Estimated by a model fitted to DFT

| formula | method | remark | interfacial work of separation [J m-2] |
|---|---|---|---|
| Al(001)/CeO2(110) (fluorite structure) | ML-r2SCAN+rVV10 | this method failed a lab check: a work of adhesion's change between two substrates | 1.69 |
| film of P6_3/mmc MoTe2(0001) on I-42d MgGeAs2(001) | ML-r2SCAN+rVV10 | - | 0.24 |
| Pm-3m PrHg(100) on P-43m Cu3TaS4(100) | ML-r2SCAN+rVV10 | this method failed a lab check: work of separation | 2.16 |
| film of Pm-3n Nb3Ge(110) on P2_1/m Zn3Mo2O9(001) | ML-r2SCAN+rVV10 | this method failed a lab check: work of separation | 2.4 |